formula  space group  functional  effective mass of electrons [m0]
BaRaSn2B4O12  P21/c  ML-r²SCAN  0.58